Estimated by a model fitted to DFT

Q: What does ML-predicted r2SCAN give for Co migration by the interstitial mechanism in ZnTe in F-43m (zinc-blende, charge +3)?
A: The migration barrier is 1.05 eV.

Q: What does ML-estimated HSE06 give for Be at a Hf site paired with a Cu_i interstitial in HfO2 in Pca21 (remark: shallow levels aren't counted)?
A: The ε(+1/0) − E_V is 1.24 eV.

Task: estimate the ML-predicted HSE06 result for Sr occupying one Ga site next to a vacancy left by a missing Ga atom in wurtzite GaN in P63mc (remark: shallow levels aren't counted).
Answer: -3/-4 level, VBM-referenced 2.86 eV

Task: estimate the surrogate r2SCAN result for Mn on Zr moving with a neighbouring V_Zr, q = -3 in monoclinic ZrO2.
Answer: migration barrier 2.83 eV

Q: What does ML-estimated r2SCAN give for P_Ni with a neighbouring V_Ni in fluorite-type NiSi2?
A: The kinetic barrier to long-range diffusion is 2.83 eV.

Task: estimate the surrogate DFT-HSE06 result for a pair made of an arsenic substitutional and a vanadium interstitial in Si.
Answer: binding energy of the complex (Fermi energy at mid-gap, energy cost of separating the pair) -0.24 eV

Task: estimate the estimated HSE06 result for the V_Be-N_i complex in wurtzite BeO in P63mc.
Answer: binding energy associated with v_Be(-2) + N_i(+1) → v_Be–N_i(-1) 3.83 eV

Task: estimate the ML-HSE06 result for vanadium hopping between interstitial positions in zincblende zinc monosulfide in F-43m (1+ charge state).
Answer: migration barrier 1.08 eV